Surrogate-model predictions

We ran ML-r2SCAN on a learned potential's paths on Mg interstitial migration in MgSiN2 in Pna21 (ion charge: 2, path: the easiest) and found that its migration barrier Em is 0.47 eV.

We ran ML-r2SCAN+rVV10 with HSE06 band edges on K-site Ba in cubic CsK2Sb (optimal growth conditions for forming the defect) (remark: further charges may be stable) and found that its E_form (EF at midgap) is 0.17 eV.

We ran ML-DFT-r2SCAN on Ca2La6Cu3TiO16 in Cmmm and found that its estimated band gap is 0.87 eV.

We ran ML-r2SCAN+rVV10 on CdIn2SnAs4 in I-42m and found that its εs is 16.8.

We ran ML-DFT-r2SCAN on Ta4InSiSbP in P4/mcc and found that its Drude plasma frequency is 3.38 eV.

When Cs3As2H2 in Pmmm is calculated with ML-r2SCAN+rVV10, the modulus of rigidity (G) is 5.7 GPa.

When Mg15Zn4Sb in P4/mmm is calculated with ML-DFT-r2SCAN, the Drude plasma frequency is 6.16 eV.

When the InAs/MgSe0.875S0.125 heterojunction (substrate: InAs(001)) is calculated with ML-HSE06 with spin–orbit coupling (remark: this method failed a lab check), the conduction band lineup (MgS0.125Se0.875 measured from InAs) is 1.35 eV.

When Mg2NBr in Pna21 is calculated with ML-DFT-r2SCAN, the formation energy per atom is -1.14 eV atom⁻¹.

We ran an ML model of the study of adsorption in HSE06 (starting from r2SCAN+rVV10's structures) on the CsSrP (001) surface in P4/nmm and found that its E_ads(S) from HSE06 is -1.06 eV.

We ran ML-DFT-HSE06 on Ac2Ni2Cl in R-3m and found that its estimated band gap is 0.00 eV.

We ran ML-r2SCAN+rVV10 with HSE06 band edges on P21/m ZrSe3 (001) with a Fd-3m MgCu2 (111) overlayer (remark: this method failed a lab check) and found that its n-type Schottky barrier is 0.13 eV.

When the β-In0.5Al0.5GaO3/β-AlGaO3 heterojunction (substrate: β-In0.5Ga1.5O3(001)) is calculated with an ML model of a dielectric-dependent hybrid with spin–orbit coupling (remark: this method failed a lab check), the valence band lineup (β-Al0.5In0.5GaO3 measured from β-AlGaO3) is 0.23 eV.

When O-site N in MgCd7O8 in P3m1 is calculated with ML-r2SCAN with HSE06 band edges (remark: further charges may be stable), the (1+/0) defect level above the top of the valence band is 0.65 eV.

When interstitial Ir in K4IrO5 in I4 is calculated with ML-DFT-HSE06 (remark: further charges may be stable), the (0/1-) defect level above the top of the valence band is 2.23 eV.

We ran ML-DFT-r2SCAN on Ni2Zr6In in C2/m and found that its Drude plasma frequency is 2.62 eV.

When a neutral Ge vacancy defect in YMg6Ge6 in R3m (at the Ge-rich extreme) is calculated with ML-DFT-r2SCAN, the energy of formation is 0.41 eV.

When the In2Ga9Al (103) surface in P4/mmm is calculated with ML-DFT-r2SCAN, the E_surf is 0.45 J/m².

We ran ML-DFT-r2SCAN on Cs2LiLaI6 in P-3m1 and found that its estimated band gap is 3.41 eV.

When LaNi3 on β-Ga2O3(001) is calculated with ML-DFT-r2SCAN, the interface energy is -2.19 J/m².

When Ni4As2O9 in P-3c1 is calculated with ML-DFT-r2SCAN, the estimated band gap is 2.11 eV.

When niobium-boron-carbon metallic glass (64 at.% Nb, 28 at.% B and 8 at.% C) is calculated with ML-DFT-r2SCAN (remark: a learned potential made the glass; the modulus is about 15% above a fully relaxed glass's), the tensile modulus is 207 GPa.

When Si-site C in Mg2Si in Fm-3m (optimal growth conditions for forming the defect) is calculated with ML-r2SCAN with HSE06 band edges (remark: further charges may be stable), the E_form (EF at midgap) is 1.70 eV.

When Li-site Mg in LiAlSi2As4 in I-4 is calculated with an ML model of the study of a defect (r2SCAN, against HSE06's band edges) (remark: further charges may be stable), the E_f(defect) at EF = (EV + EC)/2 for the most favorable chemical potentials is 0.32 eV.

We ran ML-r2SCANh on Sm2Ti2Se7 in P41212 and found that its formation energy per atom is -1.72 eV atom⁻¹.

We ran ML-DFT-HSE06 on S-site In in Cu2HgGeS4 in Pmn21 (remark: further charges may be stable) and found that its (1+/0) defect level above the top of the valence band is 0.98 eV.

When the Pnma BaI2 (100)/Pnma YCuS2 (001) interface, coincidence cell 2 is calculated with ML-r2SCAN+rVV10 with HSE06 band edges, the valence band lineup (BaI2 measured from YCuS2) is -0.62 eV.

We ran ML-DFT-r2SCAN on NbAs3 in Pm-3m (remark: without LO-TO splitting) and found that its highest-frequency Γ mode without LO–TO splitting is 202 1/cm.

We ran ML-DFT-r2SCAN on amorphous Zr49Al26Ta18Lu7 oxide (remark: a learned potential made the glass) and found that its static dielectric constant is 18.3.

We ran ML-DFT-r2SCAN on Zr3Sr in contact with amorphous SiO2 (remark: a learned potential made the glass; this method failed a lab check) and found that its effective gate work function φm,eff is 2.89 eV.

We ran ML-DFT-HSE06 on K8Ca3NiTe8O32 in P-3 and found that its estimated band gap is 3.98 eV.

When CaAlGeN3 in Cc is calculated with ML-DFT-r2SCAN, the lattice contribution to the thermal conductivity at 300 K (directional average, single isotope per element, r2SCAN + BTE) is 22.1 W/(m K).